Na2CdGa2O5 (space group C222) was studied in ML-r2SCAN, where its electron effective mass equals 0.3 m_0.

amorphous Sb$_{62}$Ga$_{10}$Se$_{28}$ was studied in ML-r2SCAN+rVV10 (remark: a learned potential made the glass), where its density equals 5.7 g/cc.

I4/mcm Nb5Si3(110) on Cmcm InPO4(010) was studied in ML-r2SCAN+rVV10 with HSE06 band edges (remark: this method failed a lab check), where its n-SBH equals 1.1 eV.

Within ML-r2SCAN+rVV10, Rb2MnH6 (space group Fm-3m) is found to have a formation energy from the elements of -0.2 eV/atom.